Estimated by a model fitted to DFT

compound, functional, remark, work of separation [J/m²]
Fd-3m TiW(100) [bcc (100)] on Fm-3m Ni(100), estimated r2SCAN+rVV10, -, 4.72
Ta2C(01-11)/CuAlTe2(001) stack, estimated r2SCAN+rVV10, this method failed a lab check: work of separation, 1.81